Estimates for ideal, clean interfaces

1. Pnma CaSnO3(100) on F-43m AlAs(110): ML-estimated r²SCAN+rVV10 work of interfacial separation 1.98 J/m2
2. rock-salt niobium nitride (100) on an aluminum arsenide (100) substrate: ML-estimated r²SCAN+rVV10 (remark: this method failed a lab check: work of separation) work of interfacial separation 1.29 J/m2
3. scandium diboride (101̄1) on a copper(110) substrate: ML-estimated r²SCAN+rVV10 work of interfacial separation 3.11 J/m2
4. titanium monoselenide (101̄0) on a ZrRu(110) substrate: ML-estimated r²SCAN+rVV10 work of interfacial separation 2.34 J/m2